{"formula": "scandium oxyhydroxide (ScO(OH))", "sg": "#62", "case": "(100) surface plane", "xc": "ML-r²SCAN+U", "mean in-plane tensile surface stress [N/m]": 0.82}
{"formula": "CaAu2Pd", "sg": "#194", "case": "(10-11) surface plane", "xc": "ML-r2SCAN", "mean in-plane tensile surface stress [N/m]": 1.09}
{"formula": "ZnSnAsAu8", "sg": "#12", "case": "(010) surface plane", "xc": "ML-r2SCAN", "mean in-plane tensile surface stress [N/m]": 1.47}
{"formula": "Zn3NiO4", "sg": "Cm", "case": "(11-1) surface", "xc": "ML-r²SCAN+U", "mean in-plane tensile surface stress [N/m]": -0.63}
{"formula": "Sc2P2S6", "sg": "#14", "case": "(10-1) surface plane", "xc": "ML-r2SCAN", "mean in-plane tensile surface stress [N/m]": 0.38}
{"formula": "V2Nb", "sg": "#164", "case": "(10-11) surface plane", "xc": "ML-r2SCAN", "mean in-plane tensile surface stress [N/m]": 1.80}
{"formula": "RaSr2O3", "sg": "P-3m1", "case": "(10-10) surface", "xc": "ML-r2SCAN", "mean in-plane tensile surface stress [N/m]": -0.05}
{"formula": "SrLaAuTe2O", "sg": "#63", "case": "(100) surface plane", "xc": "ML-r²SCAN+rVV10", "mean in-plane tensile surface stress [N/m]": 0.12}
{"formula": "anti-bixbyite magnesium nitride", "case": "(111) surface plane", "xc": "ML-r2SCAN", "mean in-plane tensile surface stress [N/m]": 0.78}
{"formula": "In2Ti5Pt3", "sg": "#166", "case": "(01-12) surface plane", "xc": "ML-r2SCAN", "mean in-plane tensile surface stress [N/m]": 1.74}
{"formula": "Pd2TeSe6", "sg": "P-31m", "case": "(11-20) surface", "xc": "ML-r²SCAN+rVV10", "mean in-plane tensile surface stress [N/m]": 0.58}
{"formula": "CaTiGeO5", "sg": "#92", "case": "(110) surface plane", "xc": "ML-r2SCAN", "mean in-plane tensile surface stress [N/m]": 1.47}